Machine-learning estimates, not calculations

The Si vacancy beside Sc in place of one Ge atom in SiGe, ordered as zinc blende (the real alloy is random) was studied in surrogate HSE06 (remark: shallow levels aren't counted), where its E_C − ε(0/-1) equals 0.72 eV.

Within ML-HSE06, a nearest-neighbor pair of an yttrium atom occupying a hafnium site and substitutional nitrogen on the oxygen sublattice in HfZrO4 (Pc) (an ordered alloy) (remark: shallow levels aren't counted) is found to have a depth of the +4/+3 level below the CBM of 4.33 eV.